Predictions of a model fitted to DFT for materials that may not exist (not simulated directly).

- CZr (#225): ML-DFT-PBEsol predicted E_g 0.00 eV